Properties predicted by machine learning for known or invented materials (not first-principles results)

We ran ML-HSE06 + SOC on the junction between AlP₀.₂₅As₀.₇₅ and GaSb₀.₂₅As₀.₇₅, strained to Ge (110) (remark: this method failed a lab check) and found that its electron barrier from AlAs₀.₇₅P₀.₂₅ into GaAs₀.₇₅Sb₀.₂₅ is 0.07 eV.

We ran ML-HSE06 + SOC on the junction between In₀.₁₈₇₅Al₀.₀₆₂₅Ga₀.₇₅As and Al₀.₁₈₇₅Ga₀.₈₁₂₅As₀.₇₅P₀.₂₅, strained to GaAs (110) (remark: this method failed a lab check) and found that its electron barrier from In₀.₁₈₇₅Al₀.₀₆₂₅Ga₀.₇₅As into Al₀.₁₈₇₅Ga₀.₈₁₂₅As₀.₇₅P₀.₂₅ is 0.30 eV.

We ran ML-HSE06 + SOC on ZnTe/Zn0.8125Mg0.1875Se on GaAs(110) (remark: this method failed a lab check) and found that its electron barrier from ZnTe into Zn₀.₈₁₂₅Mg₀.₁₈₇₅Se is -0.39 eV.

We ran ML-HSE06 + SOC on the junction between Ga₀.₁₈₇₅Al₀.₈₁₂₅Sb and MgTe₀.₅₆₂₅Se₀.₄₃₇₅, strained to InAs (001) (remark: this method failed a lab check) and found that its electron barrier from Al₀.₈₁₂₅Ga₀.₁₈₇₅Sb into MgSe₀.₄₃₇₅Te₀.₅₆₂₅ is -0.07 eV.